Crystal	Symmetry	Functional	Remark	Result
In₁₆TeSe₁₅	Cm, monoclinic	ML-r2SCAN meta-GGA	-	electronic dielectric permittivity εel (r2SCAN meta-GGA) 7.59
V₂FePt₂	C2/m, monoclinic	ML-r2SCAN meta-GGA	-	ωp 3.19 eV
a-AsSe (atomic ratio As:Se = 42:58)	-	ML-HSE06 hybrid DFT	a learned potential made the glass	estimated electronic gap not counting tail states 2.18 eV
YIrAl(101)	Pnma, orthorhombic	ML-r2SCAN meta-GGA	-	electron work function 3.12 eV